Estimates from a network trained on simulations for known or invented materials (not simulated directly)

With ML-r²SCAN, we obtain for a neutral Zr vacancy in TbNiZr (P-62m) (Zr-rich) a formation energy E_f of 2.56 eV.
Calculations on the neutral point defect V_N in BaTiN2 (#59) (in the nitrogen-rich limit) with ML-r²SCAN yield a formation energy E_f of 2.99 eV.
With ML-r²SCAN, we obtain for the neutral point defect V_O in calciotantite (CaTa4O11) (in the oxygen-rich limit) a formation energy E_f of 5.47 eV.
Calculations on a neutral Ca vacancy in CaTiO3 (Pm-3m) (Ca-rich) with ML-r²SCAN yield a formation energy E_f of 8.71 eV.